| crystal | symmetry | system | theory | remark | result |
|---|---|---|---|---|---|
| TbSn4Te8 | P63/mmc | - | ML-r2SCAN | - | E<sub>f</sub> -0.5 eV/atom |
| Hf<sub>0.71</sub>Al<sub>0.29</sub>O<sub>1.515</sub>N<sub>0.226</sub> glass | - | - | ML-r2SCAN+rVV10 | a learned potential made the glass | density 8.2 g/cm3 |
| (SnO<sub>2</sub>)<sub>0.549</sub>(In<sub>2</sub>O<sub>3</sub>)<sub>0.177</sub>(SiO<sub>2</sub>)<sub>0.232</sub>(Al<sub>2</sub>O<sub>3</sub>)<sub>0.043</sub> glass | - | - | ML-r2SCAN | a learned potential made the glass | static k value 12 |
| film of Sb on ZnSe (001) | - | - | ML-r2SCAN | - | specific interfacial energy 0.7 J m⁻² |
| CFe<sub>2</sub>RuTe | P4/mmm | - | ML-r2SCAN | - | Drude plasma frequency 2.3 eV |
| Zn0.625Cd0.375Se/MgSe on InP(001) | - | - | ML-HSE06 + spin-orbit coupling | this method failed a lab check | ΔE<sub>c</sub> (second layer relative to the first layer) 0.9 eV |
| CsTl3W2Cl12 | Fm-3m | - | ML-r2SCAN+U+rVV10 | - | G-modulus 8 GPa |
| CaNd<sub>2</sub>O<sub>4</sub> | Cmce | (100) face | ML-r2SCAN | 4f levels left out | valence band maximum below the vacuum level 5.5 eV |
| CuGa<sub>2</sub>O<sub>4</sub> | P-1 | - | ML-r2SCAN+U | - | G-modulus 66 GPa |
| CoYF6 | Pmm2 | - | ML-HSE06 | - | predicted bandgap energy 4.1 eV |
| NaTaO<sub>3</sub>/BaTiO<sub>3</sub> on a (001) SrTiO<sub>3</sub> substrate | - | - | an ML model of a dielectric-dependent hybrid + spin-orbit coupling | this method failed a lab check | ΔE<sub>c</sub> (second layer relative to the first layer) -0.5 eV |
| Cr<sub>7</sub>GaIn<sub>7</sub>LaO<sub>24</sub> | C2/c | Cr/Ga site exchange, charge: 0 | ML-r2SCAN | - | close anti-site pair energy 0.5 eV |
| P63/mmc MnAs(10-10) on R-3m Bi2GeTe4(0001) | - | - | ML-r2SCAN+rVV10 | this method failed a lab check | work of separation W<sub>sep</sub> 0.4 J m⁻² |
| Au<sub>7</sub>Ga | R-3m | (01-15) face | ML-PBEsol | - | WF 5.0 eV |
| AgNiRa | P3m1 | - | ML-r2SCAN+rVV10 | - | predicted bandgap energy 0.0 eV |
| GeLiSe<sub>2</sub> | P-1 | N<sub>Se</sub> | ML-r2SCAN with HSE06 band edges | further charges may be stable | (0/-) level relative to the valence band maximum 0.6 eV |